ML-r2SCAN+rVV10 predicts that the (0001) surface plane of hexagonal Rb2CsP [P63/mmc, hexagonal] has a specific surface energy of 0.21 J/m².